Neural-network predictions for possibly hypothetical materials (not first-principles results)

According to ML-HSE06, NaAgSn (Imm2) has a predicted bandgap of 0.0 eV.
At the ML-r²SCAN level, amorphous SiO2/HfO2 with a mixed-oxide dipole layer (50% Nb, 50% V) (remark: a learned potential made the glass; this method failed a lab check; the HfO2 is largely crystalline) shows a ΔVth of -0.27 V.